YCuAsO4 (Cmcm, orthorhombic) by ML-r2SCAN+U → CB1–CB2 separation within the CBM spin channel 0.12 eV
Cu3TiSe4 (P-43m, cubic) by ML-r²SCAN → real dielectric function ε1(633 nm) 8.0
AlVGa2PC (P3_212, trigonal) by ML-r²SCAN → ρ0 × λ 24.6 ×10⁻¹⁶ Ω m²
MgAg6Tl5 (C2/m) by ML-r²SCAN → ħω of the lowest plasmon 8.5 eV